These calculated values have been blurred a little, so none is exact.

Using approximate DFT (r2SCAN), we find that the solute-vacancy binding energy (positive if they attract) for the Co–vacancy pair moving on the Rh sublattice in fcc rhodium metal (Fm-3m, No. 225) is about -0.1 eV.
The short answer is that the approximate DFT (r2SCAN) solute-vacancy binding energy (positive if they attract) for the Ti–vacancy pair moving on the Cu sublattice in fcc copper (Fm-3m, No. 225) is 0.12 eV.
In this work, the solute-vacancy binding energy (positive if they attract) for the Ti–vacancy pair moving on the Ir sublattice in fcc iridium (Fm-3m, No. 225) at the approximate DFT (r2SCAN) level is -0.2 eV.
Entry for the In–vacancy pair moving on the Nb sublattice in bcc niobium metal (Im-3m, No. 229): approximate DFT (r2SCAN) solute-vacancy binding energy (positive if they attract) = 0.4 eV.
The approximate DFT (r2SCAN) number for the solute-vacancy binding energy (positive if they attract) of the Pd–vacancy pair moving on the Nb sublattice in bcc niobium metal (Im-3m, No. 229) is 0.24 eV.
For the vanadium–vacancy pair moving on the Ru sublattice in hcp ruthenium metal (P6_3/mmc, No. 194), the solute-vacancy binding energy (positive if they attract) expected from approximate DFT (r2SCAN) is 0.0 eV.
If approximate DFT (r2SCAN) is used for Mo migration by the vacancy mechanism in Cu (Fm-3m, fcc, on Cu's site, paired with a vacancy of Cu), the resulting solute-vacancy binding energy (positive if they attract) is about 0.02 eV.
In the case of Mo migration by the vacancy mechanism in Ni (Fm-3m, fcc, on Ni's site, paired with a vacancy of Ni), the solute-vacancy binding energy (positive if they attract) from approximate DFT (r2SCAN) is about 0.11 eV.
Applied to the Pd–vacancy pair moving on the Rh sublattice in fcc rhodium metal (Fm-3m, No. 225), approximate DFT (r2SCAN) gives the solute-vacancy binding energy (positive if they attract) as 0.08 eV.
In the case of In migration by the vacancy mechanism in Ni (Fm-3m, fcc, on Ni's site, paired with a vacancy of Ni), the solute-vacancy binding energy (positive if they attract) from approximate DFT (r2SCAN) is 0.41 eV.
Within approximate DFT (r2SCAN), the solute-vacancy binding energy (positive if they attract) for Co migration by the vacancy mechanism in Nb (Im-3m, bcc, on Nb's site, paired with a vacancy of Nb) comes to about 0.4 eV.
With the approximate DFT (r2SCAN) functional, the solute-vacancy binding energy (positive if they attract) for the Mo–vacancy pair moving on the Cu sublattice in fcc copper (Fm-3m, No. 225) works out to -0.04 eV.
The approximate DFT (r2SCAN) value of the solute-vacancy binding energy (positive if they attract) for Al migration by the vacancy mechanism in Mo (Im-3m, bcc, on Mo's site, paired with a vacancy of Mo) is 0.1 eV.
Applied to the vanadium–vacancy pair moving on the Ta sublattice in bcc tantalum metal (Im-3m, No. 229), approximate DFT (r2SCAN) gives the solute-vacancy binding energy (positive if they attract) as 0.19 eV.
For reference, the approximate DFT (r2SCAN) solute-vacancy binding energy (positive if they attract) for the Mo–vacancy pair moving on the Ni sublattice in fcc nickel (Fm-3m, No. 225) is 0.12 eV.
